Surrogate-model predictions

{"compound": "HfO2", "space_group": "P21/c", "system": "Cd interstitial in charge state 0, monoclinic", "method": "ML-estimated r2SCAN", "hopping barrier for long-range diffusion [eV]": 2.03}